Approximate values from a learned model for possibly hypothetical materials (not calculations)

Ag1 Mn1 Th1 (P-62m, #189) | ML-DFT (r2SCAN) | B0: 80 GPa
Ag2 Ga1 In1 Se2 Te2 (Pc, #7) | ML-DFT (r2SCAN) | B0: 46.8 GPa